Approximate values from a learned model

When 1L-ZrS₂ supported on As(0001) is calculated with ML-r²SCAN+rVV10 with HSE06 band edges (remark: this method failed a lab check), the electron injection barrier is 0.26 eV. When Sn₁₅CH₆₄ (P1) is calculated with ML-DFT (r2SCAN), the incompressibility is 8.0 GPa. We ran ML-DFT (r2SCAN) on a film of Co₃Ti on a-ZrO₂ (remark: a learned potential made the glass; this method failed a lab check) and found that its eWF is 4.15 eV. We ran ML-DFT (r2SCAN) on Sc₄MgRh₂ (R3̄m) and found that its plasma energy is 3.02 eV. When V₃Ge/AlAs(110) is calculated with ML-DFT (r2SCAN), the interfacial energy σ is 1.15 J/m². When the a-Zr₀.₇Ti₀.₃O₂–InSb interface is calculated with ML-r²SCAN with hybrid band edges (remark: a learned potential made the glass; this method failed a lab check), the ΔEc (Zr₀.₇Ti₀.₃O₂ minus InSb) is 2.27 eV. We ran ML-r²SCAN+rVV10 on double-layer Ta₂NiS₆ (remark: this method failed a lab check) and found that its work of adhesion is 0.328 J/m². We ran ML-SCAN on Bi₂Ge₂Se₇ (Pmn2₁) and found that its incompressibility is 16.9 GPa. When Ba(110) on GeO₂(100) (rutile type) is calculated with ML-r²SCAN+rVV10 with HSE06 band edges, the electron injection barrier is -0.22 eV. When ScMnCS₂N₂ (P1̄) is calculated with ML-r²SCAN+rVV10, the average LTC at room temperature excluding isotope scattering, from r2SCAN Boltzmann transport calculations is 2.94 W m-1 K-1. When amorphous Ag5Se58Ga37 is calculated with ML-r²SCAN+rVV10 (remark: a learned potential made the glass), the E_form is -0.50 eV atom⁻¹. We ran ML-DFT (r2SCAN) on NdHf₃₀V₃Ni₂Bi₁₇ (I422) and found that its incompressibility is 109 GPa. When MgAs₂ (P2₁/c) is calculated with ML-r²SCAN+rVV10, the average LTC at room temperature excluding isotope scattering, from r2SCAN Boltzmann transport calculations is 7.0 W m-1 K-1. We ran ML-r²SCAN+rVV10 on TaAs₄Se₆Cl₅ (P2₁) and found that its ΔHf is -0.65 eV atom⁻¹. When Y₁₅Mg₁₅Al₁₂Ag₁₀ (R3̄m) is calculated with ML-DFT (r2SCAN), the ΔHf is -0.33 eV atom⁻¹. When PrGe₆Mo₃AuO₂₃ (P1̄) is calculated with ML-r²SCAN+rVV10, the ΔHf is -1.96 eV atom⁻¹.